Estimated by a model fitted to DFT

ML-estimated r²SCAN+rVV10 run on hexagonal CaAgAs(10-10) with a hexagonal Ho(0001) overlayer (remark: this method failed a lab check: work of separation) finished: work of separation (WoS) = 2.53 J m-2